Calculated results with some random noise added

formula & symmetry & case & functional & remark & result \\
\hline
4H-CSi & #186 & C-site S adjacent to Si-site Ge & approximate HSE06 & - & ε(+/0) − E_v 2.66 eV \\
rutile O2Ti & #136 & Ti-site Ga adjacent to Ti-site Ga & approximate HSE06 & sensitive to the host's soft mode; Ga_Ti–Ga_Ti can rearrange into a lower defect & ε(0/2−) − E_v 0.38 eV \\
m-HfO2 & - & Hf-site Sc adjacent to Hf-site In & approximate HSE06 & the host may rearrange around In_Hf–Sc_Hf(+1) & ε(+/0) − E_v -0.45 eV \\
ordered Hf0.5Zr0.5O2 & #7 & O-site N adjacent to O-site C, alloy with ordered site occupancy & approximate HSE06 & a level of C_O–N_O may be missing & ε(3+/+) − E_v 2.31 eV \\
hafnon (HfO4Si) & - & Si antisite on the Hf site adjacent to O-site N & approximate HSE06 & - & ε(+/0) − E_v 2.54 eV \\
CuAu-I ordered In0.5Ga0.5As & - & H interstitial defect adjacent to In-site Si, alloy with ordered site occupancy & approximate HSE06 & - & ε(2+/0) − E_v 0.92 eV \\
cubic Y2O3 & Ia-3 & Al on Y's site next to interstitial O & approximate HSE06 & - & ε(0/2−) − E_v 2.63 eV \\
monoclinic Ga2O3 & - & Ga-site Be adjacent to Ga-site Al & approximate HSE06 & - & ε(+/0) − E_v 0.68 eV \\
zinc-blende Si0.5Ge0.5 & - & Si monovacancy adjacent to Si-site Sb, alloy with ordered site occupancy & approximate HSE06 & Sb_Si–v_Si(-1) can rearrange into a lower defect; Sb_Si–v_Si(-2) can rearrange into a lower defect; Sb_Si–v_Si can rearrange into a lower defect & ε(−/2−) − E_v 0.71 eV \\
alpha-Al2O3 & - & Al-site Mg adjacent to Al-site Hf & approximate HSE06 & - & ε(0/−) − E_v 7.09 eV \\
antiferrodistortive O3SrTi & - & Sr monovacancy adjacent to Sr-site Na & approximate HSE06 & sensitive to the host's soft mode; the perfect host can distort, which the reference lacks; the host may rearrange around Na_Sr–v_Sr(0) & ε(0/3−) − E_v 0.35 eV \\
wurtzite OZn & #186 & Zn monovacancy adjacent to Zn-site Sn & approximate HSE06 & - & ε(2+/+) − E_v -0.01 eV \\
alpha-quartz O2Si & - & H interstitial defect adjacent to Si-site B & approximate HSE06 & B_Si–H_i(-2) is lower with its parts further apart; the host may rearrange around B_Si–H_i(-2) & ε(0/2−) − E_v 6.99 eV \\
m-O2Zr & - & Zr-site Hf adjacent to O-site Cl & approximate HSE06 & Cl_O–Hf_Zr(+3) has rearranged away from the named sites; the host may rearrange around Cl_O–Hf_Zr(+3) & ε(3+/+) − E_v 0.86 eV \\
wurtzite GaN & - & Ga-site Cd adjacent to N-site As & approximate HSE06 & As_N–Cd_Ga can rearrange into a lower defect & ε(+/0) − E_v 0.46 eV \\
cuprite (Cu2O) & - & Cu-site Mg adjacent to O-site Cl & approximate HSE06 & Cl_O–Mg_Cu can rearrange into a lower defect & ε(2+/+) − E_v 0.31 eV \\